Estimates for ideal, clean interfaces

rock-salt LiF(100)/orthorhombic Sr3P4(100) / ML-r²SCAN+rVV10 / ideal work of separation (W_sep) 0.24 J m-2